Machine-learning estimates for known or invented materials

| Formula | Symmetry | Functional | Remark | Result |
|---|---|---|---|---|
| Ir2P/ZnO(10-10) Schottky junction | - | ML-r2SCAN with HSE06 band edges | this method failed a lab check | n-SBH -0.02 eV |
| amorphous S0.56Se0.28Sb0.16 | - | ML-r2SCAN+D3 | a learned potential made the glass | estimated electronic band gap ignoring tail states 1.44 eV |
| amorphous Se0.55P0.33Te0.12 | - | ML-r2SCAN+rVV10 | a learned potential made the glass | density 4.00 g/cm^3 |
| monolayer phosphorene on Pt(100) | - | ML-r2SCAN+rVV10 with HSE06 band edges | this method failed a lab check | n-SBH 0.28 eV |
| Pd(111) in contact with Si-terminated Mo5Si3(110) | - | ML-r2SCAN+rVV10 | this method failed a lab check | work of separation 4.02 J m-2 |
| a-SiO2/a-HfO2 (oxide layer: 75% Ba + 25% Po) | - | ML-r2SCAN | a learned potential made the glass; this method failed a lab check; the HfO2 is largely crystalline | threshold-voltage change (ΔVTH) -1.342 V |
| (110)-oriented Sr2GeFe2O7 surface | P-421m | ML-r2SCAN | - | surface energy 1.03 J m-2 |
| (20-23)-oriented Sc2Ni9Ir surface | P-6m2 | ML-r2SCAN | - | surface energy 2.24 J m-2 |